Estimated by a model fitted to DFT

crystal & space group & case & theory & remark & result \\
\hline
zinc-blende GaP & - & B interstitial in charge state +3 & surrogate r2SCAN & - & energy barrier for diffusion (excluding formation) 1.06 eV \\
monoclinic ZrO2 & - & O vacancy beside a P_O substitution & surrogate HSE06 & - & stabilization energy of the pair in P_O(-1) + v_O(-1) → P_O–v_O(-2) 0.19 eV \\
ZnTe & F-43m & Si_Te-O_i complex & estimated HSE06 & shallow levels aren't counted & 0/-2 level below the conduction band minimum 1.32 eV \\
ZrSiO4 & - & mobile interstitial N with charge -1, zircon-type & ML-HSE06 & - & migration enthalpy 1.44 eV \\
monoclinic HfO2 & P21/c & In at a site normally held by Hf with substitutional Se on the O site as its nearest neighbour & surrogate HSE06 & shallow levels aren't counted & +7/+5 level, VBM-referenced 0.4 eV \\
wurtzite AlN & - & As atom occupying a N site next to a N_i interstitial & surrogate HSE06 & - & pair binding energy at total charge 0 0.61 eV \\
Hf0.5Zr0.5O2 in hafnia's polar orthorhombic form, with Hf and Zr in alternate (001) planes & - & substitutional Ta on the Hf sublattice beside In at a Hf site & ML-predicted HSE06 & - & stabilization energy of the pair in In_Hf(-1) + Ta_Hf(0) → In_Hf–Ta_Hf(-1) 0.05 eV \\
bulk hexagonal BN & - & Be_i-H_i complex & ML-estimated HSE06 & shallow levels aren't counted & transition level below conduction band (+3/+1) 5.45 eV \\
4H-SiC & - & first-neighbour pair formed by Pd at a site normally held by C and the H interstitial & estimated HSE06 & - & binding energy (positive if they attract) (Pd_C(-1) + H_i(+1) → Pd_C–H_i(0)) 1.92 eV \\
alpha-GaN & - & C on Ga's site next to interstitial F & ML-predicted HSE06 & shallow levels aren't counted & +1/0 ionization level above the VBM 0.93 eV \\
rock-salt MgO & - & C in place of one O atom paired with a K atom at an interstitial site & ML-predicted HSE06 & shallow levels aren't counted & +5/+3 thermodynamic level (from VBM) 1.33 eV \\
sphalerite ZnSe & - & one Lu atom in place of a host Zn atom directly beside a single Na interstitial & ML-estimated HSE06 & - & binding energy of the complex formed via Lu_Zn(+1) + Na_i(+1) → Lu_Zn–Na_i(+2) -0.31 eV \\
wurtzite BeO & - & K on the Be sublattice as a nearest neighbour of the F-on-O substitution & ML-HSE06 & - & association energy for F_O(-3) + K_Be(-1) → F_O–K_Be(-4) 0.38 eV \\
α-quartz SiO2 & P3221 & S on O's site next to Y on Si's site & ML-HSE06 & - & Fermi-level-dependent binding energy at the valence band's top 4.36 eV \\
alpha-Al2O3 & - & Sr on Al's site next to Te on O's site & ML-HSE06 & - & binding energy (attraction positive) for Sr_Al(+1) + Te_O(+4) → Sr_Al–Te_O(+5) 2.93 eV \\
β-Ga2O3 & - & O on Ga's site next to interstitial O & estimated HSE06 & - & neutral complex dissociation energy 2.04 eV \\
litharge-type SnO & - & interstitial Nb atom in the +1 charge state & surrogate r2SCAN & - & activation energy for migration 1.07 eV \\
Si & Fd-3m & Ru migration by the vacancy mechanism, diamond-cubic, on Si's site, paired with a vacancy of Si, charge +2 & ML-HSE06 & - & long-range migration barrier 1.87 eV \\
rutile GeO2 & - & Ta-on-Ge substitution immediately neighbouring an empty O lattice site & ML-HSE06 & shallow levels aren't counted & transition level above valence band (+3/+1) 2.18 eV \\
bixbyite In2O3 & - & nearest-neighbour configuration of one O atom in place of a host In atom and Cl occupying one O site & estimated HSE06 & - & reaction energy gain for Cl_O(+1) + O_In(+1) → Cl_O–O_In(+2) 0.73 eV \\
crystalline InGaZnO4, with Ga and Zn ordered in rows & - & Na_Ga-Na_Ga complex & ML-predicted HSE06 & - & complex binding energy for total charge -4 -1.46 eV \\
ZnO & P63mc & Cu migration by the vacancy mechanism, wurtzite, on Zn's site, paired with a vacancy of Zn, charge -3 & ML-r2SCAN & - & migration barrier 1.14 eV \\
β-Si3N4 & - & phosphorus replacing a nitrogen atom next to substitutional titanium on the silicon sublattice & ML-predicted HSE06 & - & complex binding energy, P_N(0) + Ti_Si(-1) → P_N–Ti_Si(-1) 0.16 eV \\
diamond & - & Be_C-Be_C complex & estimated HSE06 & - & energy gain upon Be_C(-2) + Be_C(-1) → Be_C–Be_C(-3) -1.48 eV \\
La2O3 & - & P_O–V_O complex carrying total charge -1, hexagonal & ML-estimated r2SCAN & - & migration energy 2.69 eV \\
zinc-blende AlAs & - & Cl in place of one As atom paired with Nb replacing an Al atom & surrogate HSE06 & - & binding energy (positive if they attract) (Fermi level at the conduction band's bottom) 1.01 eV \\
ZB InP & - & Cu_In-S_P pair & ML-estimated HSE06 & - & binding energy (positive if they attract) (Cu_In(-1) + S_P(+1) → Cu_In–S_P(0)) 0.62 eV \\
rutile TiO2 & - & Al replacing a Ti atom paired with B on the Ti site & ML-estimated HSE06 & shallow levels aren't counted & position of the +1/0 level above the VBM 0.5 eV \\
zinc-blende CdTe & - & vacancy left by a missing Cd atom as a nearest neighbour of one Ta atom in place of a host Cd atom & estimated HSE06 & - & binding energy (Fermi level at mid-gap) 0.6 eV \\
In0.5Ga0.5As, with In and Ga in alternate (001) planes (the real alloy is mostly random) & - & In monovacancy adjacent to Al occupying one In site & estimated HSE06 & - & binding energy (Fermi level at the valence band's top) 0.05 eV \\
SiGe, ordered as zinc blende (the real alloy is random) & - & C interstitial and Bi substituting for Ge side by side & ML-HSE06 & shallow levels aren't counted & ε(0/-1) − E_V 0.65 eV \\
zinc-blende GaSb & F-43m & interstitial Co next to interstitial H & ML-predicted HSE06 & shallow levels aren't counted & ε(+2/0) referenced to the valence band edge 0.11 eV \\